According to ML-r2SCAN with HSE06 band edges, the N<sub>O</sub> defect in Ba<sub>3</sub>W<sub>2</sub>O<sub>9</sub> (space group R-3c) (remark: further charges may be stable) has a charge-state transition level (+/0) referenced to the VBM of 1.68 eV.